Crystal, Space group, Method, Fröhlich polaron coupling constant for holes
BiYO3, R3c, ML-r²SCAN, 5.2
SnBaCTe, Pnma, ML-r2SCAN+rVV10 and r2SCAN, 1.24
Y2TeO6, P2_1/c, ML-r²SCAN, 7.1
SrTiTeO6, P312, ML-r²SCAN, 6.5
TlScSe2, R-3m, ML-r2SCAN+rVV10 and r2SCAN, 1.00
Hg3BaS4, P6_3/mmc, ML-r2SCAN+rVV10 and r2SCAN, 2.44
La2SrO4, Cmcm, ML-r²SCAN, 6.1
PO2, Pnma, ML-r2SCAN+rVV10 and r2SCAN, 4.4
MgCu2SiSe4, I-42m, ML-r²SCAN, 0.51
FeSb7Se8F8, R3m, ML-r2SCAN+rVV10 and r2SCAN, 2.35
PbGa2CaO6, R3, ML-r²SCAN, 5.2
BiIn6LiTe4S4, R32, ML-r2SCAN+rVV10 and r2SCAN, 1.15
Cs2Y2PaSe2S4, C2/m, ML-r2SCAN+rVV10 and r2SCAN, 7.3
Be3ZrMg12O17, Fm-3m, ML-r²SCAN, 5.8
Y3KSb4Te4O23, P-3, ML-r²SCAN, 6.4
AcLaHf2S2O5, P-1, ML-r²SCAN, 2.99
Ag2Y2Te2SO, P2_1, ML-r2SCAN+rVV10 and r2SCAN, 1.18
Y6AlCr2Ga2Fe4F45, Pbam, ML-r²SCAN, 18.0
Si2CP, I-42d, ML-r²SCAN, 0.205
SnY2CaO6, R3, ML-r²SCAN, 5.4
CaTm10Zr4Se2O28, P21/c, ML-r²SCAN, 5.9
ScBiTe3, R3m, ML-r2SCAN+rVV10 and r2SCAN, 0.82
Sc2O2Se, P-3m1, ML-r²SCAN, 1.33
Tc4TiCe3O16, I-4, ML-r²SCAN, 2.76
Ca2OTe, I-4, ML-r²SCAN, 2.66
In3LaS6, Amm2, ML-r²SCAN, 2.09
HfSn2O4, P42/mbc, ML-r2SCAN+rVV10 and r2SCAN, 2.25
Sc2SrO4, Fd-3m, ML-r²SCAN, 3.8
Ca2H3Br, P-3m1, ML-r²SCAN, 1.14
ordered Mg0.5Hg0.5BeS2, I-42m, ML-r²SCAN, 1.47
MgIn2Ga2SiPdO10, P2_1/m, ML-r2SCAN+rVV10 and r2SCAN, 5.4
Ag2MgSnS4, I-42m, ML-r2SCAN+rVV10 and r2SCAN, 0.88